Rough figures, taken from calculations and perturbed at random

At the approximate HSE06 level, a Hf_Al substitution beside Hf at an Al site in theta-Al2O3 shows a binding energy, neutral complex from neutral partners of 0.75 eV. According to approximate HSE06, a nearest-neighbor pair of a hydrogen interstitial and zinc replacing a gallium atom in CuAu-I ordered InGaAs2 [P-4m2] (an ordered alloy) has a complex binding energy with E_F at the conduction band's bottom of 0.3 eV. According to approximate HSE06, La on Zr's site next to Nb on Zr's site in monoclinic ZrO2 has a charge-conserving binding energy for La_Zr(-1) + Nb_Zr(-1) → La_Zr–Nb_Zr(-2) of 0.18 eV. At the approximate HSE06 level, Ga on Sn's site next to interstitial H in romarchite (SnO) shows a binding energy (positive if they attract) (Ga_Sn(-1) + H_i(+1) → Ga_Sn–H_i(0)) of 1.95 eV. According to approximate HSE06, P on Se's site next to Ta on W's site in 2H-WSe2 has a binding energy (attraction positive) for P_Se(-1) + Ta_W(-1) → P_Se–Ta_W(-2) of -0.16 eV. According to approximate HSE06, the first-neighbour pair formed by C at a site normally held by O and the Y-on-Zr substitution in Hf0.5Zr0.5O2 in hafnia's polar orthorhombic form, with Hf and Zr in alternate (001) planes (remark: the host may rearrange around C_O–Y_Zr(+3); the host may rearrange around C_O(+4)) has a binding energy (positive if they attract) (C_O(+4) + Y_Zr(-1) → C_O–Y_Zr(+3)) of 0.41 eV. At the approximate HSE06 level, S on O's site next to W on Hf's site in m-HfO2 (remark: a level of S_O–W_Hf may be missing) shows a fixed-charge binding energy for S_O(0) + W_Hf(0) → S_O–W_Hf(0) of 0.9 eV. At the approximate HSE06 level, a nearest-neighbor pair of Li at a Ga site and Li substituting for Ga in wurtzite GaN (remark: the host may rearrange around Li_Ga–Li_Ga(-1)) shows a binding energy (positive if they attract) (Li_Ga(-1) + Li_Ga(0) → Li_Ga–Li_Ga(-1)) of 0.89 eV. According to approximate HSE06, the Cu_Zn-S_O complex in wurtzite ZnO (remark: Cu_Zn–S_O(+4) may not be converged; Cu_Zn–S_O can rearrange into a lower defect; the host may rearrange around S_O(+2)) has a Fermi-level-dependent binding energy at the valence band's top of 0.87 eV. According to approximate HSE06, Hf on Al's site next to Hf on Al's site in w-AlN has a binding energy (positive if they attract) (Hf_Al(+1) + Hf_Al(+1) → Hf_Al–Hf_Al(+2)) of -0.87 eV. According to approximate HSE06, the Ge_Y-Zr_Y pair in cubic Y2O3 [Ia-3] has a neutral complex dissociation energy of 2.19 eV. According to approximate HSE06, a carbon vacancy beside fluorine at a carbon site in 4H-SiC has a binding energy evaluated at mid-gap of 1.66 eV. At the approximate HSE06 level, the 1NN complex of substitutional Si on the C site with substitutional N on the C site in C [Fd-3m] shows a binding energy (attraction positive) for N_C(-1) + Si_C(0) → N_C–Si_C(-1) of 1.79 eV. At the approximate HSE06 level, C occupying one Si site and a single F interstitial on neighbouring sites in diamond cubic Si [Fd-3m] shows a neutral binding energy of 0.79 eV. At the approximate HSE06 level, substitutional Mg on the In site with Si substituting for In as its nearest neighbour in cubic In2O3 shows an association energy for Mg_In(-1) + Si_In(+1) → Mg_In–Si_In(0) of 0.38 eV. According to approximate HSE06, a nearest-neighbor pair of a V_Si vacancy and a B_Ge substitution in SiGe, ordered as zinc blende (the real alloy is random) has a binding energy (attraction positive) for B_Ge(-1) + v_Si(-1) → B_Ge–v_Si(-2) of -0.43 eV.